Machine-learning estimates for known or invented materials (not calculations):

Q: What does ML-HSE give for silver copper vanadium telluride (AgCu2VTe4) (P-42m)?
A: The electronic dielectric constant is 8.4.

Task: estimate the ML-r²SCAN with HSE06 band edges result for F-terminated diamond(111) with an IrGa overlayer (remark: this method failed a lab check).
Answer: ΦBn 0.98 eV

Task: estimate the ML-r²SCAN+rVV10 result for ordered MgAg2SnTe1.5SeS1.5 (Cmc21) (remark: without LO-TO splitting).
Answer: top zone-centre optical mode 348 1/cm

Task: estimate the ML-r²SCAN+rVV10 result for Ba16TeI7O8(11-22) (P63mc).
Answer: surface energy 0.43 J m-2

Task: estimate the ML-r²SCAN with HSE06 band edges result for a cobalt-on-indium substitution in indium monoarsenide (F-43m) (remark: further charges may be stable).
Answer: charge-state transition level (+1/0) referenced to the VBM 0.01 eV

Task: estimate the ML-r²SCAN+rVV10 result for amorphous 42.2Ga2O3–35.8P2O5–16.5MgO–5.5Na2O (mol%) (remark: a learned potential made the glass).
Answer: E 66 GPa

Q: What does ML-r²SCAN+rVV10 give for EuOAt (P4/nmm)?
A: The compression modulus is 33.5 GPa.

Q: What does ML-HSEsol give for sodium mercury oxide (Na2HgO2) (P43212)?
A: The static dielectric constant ε0 is 6.10.

Q: What does ML-r²SCAN give for Hf4CuSe2S (P2/m)?
A: The compression modulus is 122 GPa.

Task: estimate the ML-r²SCAN result for germanium(110) with a ZrCr2 overlayer.
Answer: interfacial energy per unit area (γ_int) -0.18 J m-2

Q: What does ML-HSE give for the (01-12) surface plane of indium iron oxide (In3FeO6) (R-3) (from the bulk band edges)?
A: The ionization potential is 6.74 eV.

Q: What does ML-r²SCAN+rVV10 give for Sb2Se (P2/m)?
A: The plasma energy is 6.49 eV.

Task: estimate the ML-r²SCAN and HSE06 result for potassium praseodymium palladium oxide (KPrPdO3) (C2/m).
Answer: electronic dielectric constant 4.40

Q: What does ML-r²SCAN with hybrid band edges give for the interface between amorphous Mg0.9Nb0.1O1.15 and silicon (remark: a learned potential made the glass; this method failed a lab check)?
A: The conduction-band offset ΔEc (barrier for electrons) is 1.40 eV.

Task: estimate the ML-r²SCAN with HSE06's shift result for a-Ge30Sb24Sr46 (remark: a learned potential made the glass; this method failed a lab check).
Answer: predicted Tauc bandgap Eg 1.42 eV

Q: What does ML-r²SCAN with HSE06 band edges give for a sulfur-on-fluorine substitution in barium magnesium tetrafluoride (Cmc21) (remark: further charges may be stable)?
A: The charge-state transition level (0/-1) referenced to the VBM is 4.49 eV.

Task: estimate the ML-r²SCAN result for a-Sn32Si8Ge7Se53 (remark: a learned potential made the glass).
Answer: ε(0) 23.3

Q: What does an ML model of a dielectric-dependent hybrid+SOC give for a β-Ga0.5Al1.5O3/β-Ga1.75In0.25O3 heterostructure grown on β-Ga2O3(001) (remark: this method failed a lab check)?
A: The barrier height for holes going from β-Al1.5Ga0.5O3 to β-In0.25Ga1.75O3 is -0.28 eV.

Task: estimate the ML-r²SCAN+U result for nickelous nitrate (C2/c).
Answer: effective hole mass 5.4 mₑ

Task: estimate the ML-HSE result for P on N's site in Ca3Fe2N4 (C2/c) (remark: further charges may be stable).
Answer: charge-state transition level (+1/0) referenced to the VBM 0.37 eV

Q: What does ML-r²SCAN give for the (100) surface plane of scandium iridium silicide (ScIr2Si2) (P4/mbm)?
A: The surface energy is 1.79 J m-2.

Q: What does ML-r²SCAN+rVV10 give for the bismuth–oxygen anti-site defect pair in bismuth copper indium oxide (Bi2CuInO6) (P2/c) (charge: 0)?
A: The formation energy of a close antisite pair is 5.31 eV.

Task: estimate the ML-r²SCAN result for the neutral barium vacancy in barium silicide (Ba14Si19) (R-3c) (Ba-rich).
Answer: ΔEf 1.98 eV

Q: What does ML-r²SCAN+rVV10 give for R-3m magnesium cyanamide (01-12) on top of Fm-3m nickel(111) (remark: this method failed a lab check)?
A: The ideal work of separation is 1.20 J m-2.

Q: What does ML-r²SCAN give for the (101) surface of ThCu6 (Pnma)?
A: The H2O adsorption energy (r2SCAN) is -0.88 eV.

Task: estimate the ML-r²SCAN+rVV10 with HSE06 band edges result for a tellurium-on-silicon antisite defect in CsRbSiTe3 (C2/m) (remark: further charges may be stable).
Answer: charge-state transition level (0/-1) referenced to the VBM 1.40 eV

Q: What does ML-r²SCAN+rVV10 give for C10H12N2O10Cd2 (P21/c)?
A: The effective hole mass is 6.8 mₑ.

Q: What does ML-r²SCAN+rVV10 give for Pnma Ca3SiO(110) on C2/c ZrMo2O8(001) (remark: this method failed a lab check)?
A: The ideal work of separation is 1.97 J m-2.

Q: What does an ML model of a learned potential give for a-P66S34?
A: The density is 2.50 g/cc.

Q: What does ML-r²SCAN give for the (201) surface of Ba7AgAu4 (Cm)?
A: The work function is 2.36 eV.

Task: estimate the ML-r²SCAN result for Mn6Co5Rh intermetallic (Immm).
Answer: room-temperature resistivity 20.5 micro-ohm cm

Task: estimate the ML-r²SCAN result for Y2AuSn intermetallic (P21/m).
Answer: formation energy per atom -0.91 eV per atom